amorphous Ag61Mg21Ga10Zn8 oxide; ML-r²SCAN+rVV10 (remark: a learned potential made the glass); energy of formation: -1.3 eV atom⁻¹